Machine-learning estimates for materials that may not exist (not calculations).

We ran ML-DFT-r2SCAN on YZnGe$_{2}$ (I4/mmm) and found that its predicted band gap is 0.00 eV.

We ran ML-r²SCAN+U on Co$_{2}$MoO$_{4}$(TeO$_{3}$) (R3) and found that its bulk modulus is 45.3 GPa.

When Fe$_{2}$BeSnTe$_{2}$Se$_{2}$ (P1) is calculated with ML-DFT-r2SCAN, the formation energy is -0.29 eV/atom.

When CsAgSnSe3 (P2221) is calculated with ML-DFT-HSE06, the formation energy is -0.70 eV/atom.